{"formula": "barium magnesium fluoride", "sg": "P21/c, #14", "case": "(010) slab, from the bulk band edges", "xc": "ML-HSE06", "E_vac − E_VBM [eV]": 9.68}
{"formula": "MgVO3", "sg": "R-3", "case": "(11-26) surface, from the bulk band edges", "xc": "ML-HSE06", "E_vac − E_VBM [eV]": 6.63}
{"formula": "BiCuSe2", "sg": "Pnma, #62", "case": "(102) slab, from the bulk band edges", "xc": "ML-r2SCAN+rVV10", "E_vac − E_VBM [eV]": 4.80}
{"formula": "C14H26CuO20S2", "sg": "P-1", "case": "(112) surface, from the bulk band edges", "xc": "ML-HSE06", "E_vac − E_VBM [eV]": 7.13}